Estimated by a model fitted to DFT

crystal; space group; system; functional; remark; result
SiC; F-43m; Co_i with charge +1, 3C; ML-estimated r2SCAN; -; kinetic barrier to long-range diffusion 2.77 eV
polar orthorhombic HfO2; -; Br_O-F_i complex; ML-HSE06; -; association energy for Br_O(+1) + F_i(+1) → Br_O–F_i(+2) 1.22 eV
wurtzite AlN; -; Br on N's site next to Sn on Al's site; estimated HSE06; shallow levels aren't counted; transition level above valence band (+1/0) 4.73 eV
alpha-quartz SiO2; -; C on Si's site next to Y on Si's site; estimated HSE06; -; defect-pair binding energy for C_Si(0) + Y_Si(+1) → C_Si–Y_Si(+1) 1.72 eV